Estimates, from a fitted model

For each compound: ML-estimated elastic stiffness c_11 [gigapascals]; ML-estimated formation enthalpy [eV per atom]
Mo3Sb6.03Te0.97 (space group Im-3m) = 180, -0.15
Si0.77Ge0.23 (space group Fd-3m) = 150, -0.06
Ga7Ir = 140, -0.29
BaLiCl3 = 58, -2.63
In3Fe (space group Fm-3m) = 140, -0.02
SnW2S8 (space group P213) = 41, -0.42
NiBrF = 110, -1.42
Cr1.99Sc0.01O3 (space group R-3c) = 370, -2.36